formula; symmetry; functional; widest phonon gap [cm-1]
ScBe3Nb2SiGe2; P21/m; ML-r²SCAN; 66
tetragonal Y2MgBe4ZnN6; P4nc, tetragonal; ML-r²SCAN; 0
triclinic Sm5W2O12; P1, triclinic; ML-r²SCAN+U; 20
orthorhombic Sc4SnS7; P21212, orthorhombic; ML-r²SCAN+rVV10; 0